# Properties predicted by machine learning for known or invented materials (not calculations)

- ErAl₄In (space group F4̄3m, no. 216): ML-DFT-r2SCAN imaginary part of the interband dielectric function at 1 eV 73